| crystal | symmetry | case | theory | result |
|---|---|---|---|---|
| Mg4Se3S | Cmmm | - | ML-r2SCAN+rVV10 | direction-averaged phonon thermal conductivity of the isotopically pure crystal at 300 K from the Boltzmann transport equation with r2SCAN 5.9 W/m-K |
| monoclinic Rb3CeBr6 | P21/c, No. 14 | evaluated at temperature T = 300 K | ML-r2SCAN+U+rVV10 | lattice contribution to thermal conductivity in the isotopically pure limit 0.38 W/m-K |